We used a machine-learned model to estimate what the named method would give for every value below; these are not calculations or measurements. Some random noise has been added.

For Rh(001) on SiO2(0001) (quartz structure) with 1.9 Cl atoms per square nanometre trapped beneath the film (remark: this method failed a lab check: a work of adhesion's change between two substrates), the interfacial work of separation (both surfaces relaxed, impurity retained by the one that binds it more strongly) expected from ML-r2SCAN+rVV10 is 0.4 J/m2.
Property: relaxed work of separation (cost per unit area of detaching the film, with the impurity on the more favourable face); system: Co(0001) in contact with Ti-ended Mn5Si3-type Ti5Si3(0001) across an interface containing Cl at 12.5 atoms per nm² (remark: this method has passed no lab check, and failed one on pairs that react); ML-r2SCAN+rVV10 value: 1.1 J/m².
Using ML-r2SCAN, we find that the relaxed work of separation (cost per unit area of detaching the film, with the impurity on the more favourable face) for aluminium diboride-type MgB2(10-11) covered first with 0.88 ML of Mg and then with Tl(0001) (remark: not checked against measurements) is 0.88 J/m2.
The ML-r2SCAN+rVV10 data give the impurity-modified work of separation for an interface holding 8.7 atoms of C per square nanometre between K(110) and TiAl-ended Ti3AlC(001) (antiperovskite structure) (remark: this method has passed no lab check, and failed one on pairs that react) as 0.6 J/m².
With the ML-r2SCAN functional, the relaxed film-substrate work of separation for rutile-type TiO2(100) covered first with 9.9e14 atoms/cm² of F and then with TiN(001) (remark: not checked against measurements) works out to 0.4 J/m².
